Values estimated by a neural network

We ran ML-HSE06 on In2Sb6TeO14 (space group P-43m, No. 215) and found that its electronic permittivity is 4.91.
We ran ML-r2SCAN on Ca3Y2O5F2 (space group R3, No. 146) and found that its energy of formation is -3.63 eV/atom.
When the (100) surface of Ca3MgSb8S16 (space group P4/mnc) is calculated with ML-r2SCAN, the surface energy is 0.28 J/m2.
When vacancy-mediated Ca self-diffusion in Ca2Hf7O16 (space group R-3, No. 148) (ion charge: 2, path: the easiest) is calculated with ML-r2SCAN on a learned potential's paths, the migration barrier is 1.35 eV.
When a film of rhodium (100) [Fm-3m] on copper zinc silicon sulfide (010) [Pmn2_1] is calculated with ML-r2SCAN+rVV10 with HSE06 band edges (remark: this method failed a lab check), the electron barrier is 1.56 eV.
When MgSc3SnRuS8 (space group P-1, No. 2) is calculated with ML-r2SCAN, the shear modulus is 36.5 GPa.
When the (10-16) surface of MnBi (space group P63mc) is calculated with ML-r2SCAN, the surface energy is 0.44 J/m2.
When CuCdGaSe3 (space group Cm, No. 8) (temp. 300 K) is calculated with ML-r2SCAN, the isotopically pure lattice thermal conductivity is 4.6 W/(m K).
We ran ML-r2SCAN on La4PuTh3C4N4 (space group Cmcm, No. 63) and found that its estimated band gap is 0.00 eV.
We ran ML-HSE06 on KI4 (space group P1) and found that its estimated band gap is 2.04 eV.
We ran ML-r2SCAN on the rhodium monoarsenide/zinc sulfide (001) interface and found that its interface energy is 1.19 J/m².
When CsOsO3N (space group Pnma, No. 62) is calculated with ML-HSE06, the estimated band gap is 4.57 eV.
When Mg2BeCdSe4 (space group I-42m, No. 121) is calculated with ML-r2SCAN+rVV10, the bulk modulus is 58 GPa.
When CsScGeS3 (space group P2_1/m, No. 11) is calculated with ML-HSE06, the static permittivity is 13.6.
We ran ML-r2SCAN on Mg6Cd3Hg2Te14 (space group Pa-3, No. 205) and found that its bulk modulus is 37.1 GPa.
We ran ML-r2SCAN+rVV10 on tellurium trioxide (10-11) [R-3c] covered by titanium trialuminide (001) [I4/mmm] (remark: this method failed a lab check) and found that its work of separation is 6.14 J/m².